{"formula": "Nb7VNi4O24", "sg": "P321", "case": "at 300 K", "xc": "ML-DFT (r2SCAN)", "median free path (heat carriers) [nm]": 25}
{"formula": "TaMoO4", "sg": "C2/c", "case": "at 300 K", "xc": "ML-r2SCAN+U", "median free path (heat carriers) [nm]": 54}
{"formula": "MnGeS3", "sg": "No. 148", "case": "T = 300 K", "xc": "ML-r2SCAN+rVV10", "median free path (heat carriers) [nm]": 51}
{"formula": "InSr2F6", "sg": "No. 5", "case": "T = 300 K", "xc": "ML-r2SCAN+U", "median free path (heat carriers) [nm]": 14}
{"formula": "BaSrZnO3", "sg": "No. 63", "case": "T = 300 K", "xc": "ML-DFT (r2SCAN)", "median free path (heat carriers) [nm]": 13}
{"formula": "Tl9NdTe6", "sg": "No. 87", "case": "T = 300 K", "xc": "ML-r2SCAN+rVV10", "median free path (heat carriers) [nm]": 12}
{"formula": "MnFeY2O6", "sg": "P1", "case": "at 300 K", "xc": "ML-r2SCAN+U", "median free path (heat carriers) [nm]": 40}
{"formula": "BeGeAsP", "sg": "No. 24", "case": "T = 300 K", "xc": "ML-DFT (r2SCAN)", "median free path (heat carriers) [nm]": 415}